These calculated values have been blurred a little, so none is exact

cubic yttrium sesquioxide, O self-interstitial paired with a substitutional Zr impurity at the Y site / approximate HSE / charge-state transition level (+2/+1) referenced to the VBM 0.36 eV
α-quartz silicon(IV) oxide (#154), Pt diffusing interstitially, q=0 / approximate HSE / energy barrier for migration along [0 0 1] 0.36 eV
hexagonal lanthanum sesquioxide (#164), N diffusing interstitially, q=-3 / approximate HSE / migration barrier in the (0 0 1) plane 1.1 eV
rutile titanium(IV) oxide (#136), v_{Ti}-mediated Ta_{Ti} diffusion, q=-3 / approximate r²SCAN / energy barrier for migration along [0 0 1] 2.63 eV
baddeleyite-type hafnium(IV) oxide, substitutional Lu impurity at the Hf site paired with a substitutional Ca impurity at the Hf site / approximate HSE (remark: the host may rearrange around Ca_Hf–Lu_Hf(-1); the host may rearrange around Ca_Hf(0)) / association energy (positive = bound) for Ca_{Hf}⁰ + Lu_{Hf}⁻¹ -> (Ca_{Hf}–Lu_{Hf})⁻¹ 0.81 eV
monoclinic gallium sesquioxide, substitutional Si impurity at the Ga site paired with a substitutional Ge impurity at the Ga site / approximate HSE / association energy (positive = bound) for neutral defects -0.44 eV
zinc blende ZnS (#216), Ar diffusing interstitially, q=0 / approximate HSE (remark: The lowest form's or the saddle's largest moves, in the smaller cell and then in HSE06, add up to over 0.8 Å, so HSE06's value is less sure) / migration barrier for 3D diffusion 0.62 eV
bixbyite diindium trioxide (#206), substitutional W impurity at the In site paired with a substitutional Al impurity at the In site / approximate HSE / association energy (positive = bound) for neutral defects 0.6 eV
aluminium nitride, missing N atom paired with a substitutional Sc impurity at the Al site / approximate HSE / charge-state transition level (+3/+2) referenced to the VBM 0.72 eV
BeO (P63mc), C migration by the vacancy mechanism, wurtzite, on O's site, paired with a vacancy of O, charge -2 / approximate r²SCAN (remark: At the highest saddle the closed shell isn't the lowest electronic state) / migration barrier in the (0 0 1) plane 5.19 eV
m-zirconium(IV) oxide, interstitial F paired with a substitutional Ti impurity at the Zr site / approximate HSE (remark: Ti_Zr–F_i can rearrange into a lower defect; F_i can rearrange into a lower defect) / association energy (positive = bound) for Fermi energy at the conduction band edge 0.54 eV
4H-carborundum, substitutional N impurity at the C site paired with a substitutional F impurity at the C site / approximate HSE / association energy (positive = bound) for neutral defects 0.57 eV
hafnium zirconate (#7), interstitial H paired with a substitutional C impurity at the O site, ordered alloy phase / approximate HSE (remark: the host may rearrange around C_O–H_i(+7); C_O–H_i(+7) may not be converged) / charge-state transition level (+7/+5) referenced to the VBM 1.89 eV
germanium, substitutional Sb atom paired with a substitutional Al atom / approximate HSE / association energy (positive = bound) for Al_{Ge}⁻¹ + Sb_{Ge}⁺¹ -> (Al_{Ge}–Sb_{Ge})⁰ 0.42 eV
α-Al2O3 (R-3c), Ga on Al's site next to a vacancy of Al / approximate HSE (remark: Ga_Al–v_Al can rearrange into a lower defect; v_Al can rearrange into a lower defect) / association energy (positive = bound) for Ga_{Al}⁰ + v_{Al}⁻³ -> (Ga_{Al}–v_{Al})⁻³ 0.37 eV
c-boron monoarsenide, substitutional C impurity at the As site paired with a substitutional Be impurity at the B site / approximate HSE / association energy (positive = bound) for Fermi energy at the conduction band edge -0.18 eV